A fitted model's guesses for materials that may not exist (not calculations):

Crystal; Space group; System; Functional; E_vac − E_VBM [eV]
Fr4SnGeS8; Cmcm; (110) surface; ML-r2SCAN+rVV10; 4.08
SnF2; Pa-3, no. 205; (210) surface; ML-DFT (r2SCAN); 6.03
CdAlAsTe; Pmn21, no. 31; (010) surface; ML-DFT (r2SCAN); 5.16
LiMgAlSi3As6; P21; (100) surface; ML-DFT (r2SCAN); 5.14
Lu3Sb5Te3Se9; P21/m, no. 11; (001) surface; ML-r2SCAN+rVV10; 5.57
Ta3O7F; Pmmn; (100) surface; ML-DFT (r2SCAN); 7.44
NaCuUTe3; Cmcm, no. 63; (100) surface; ML-r2SCAN+rVV10; 4.57
SrMg2NiO4; R-3m, no. 166; (01-18) surface; ML-DFT (r2SCAN); 3.58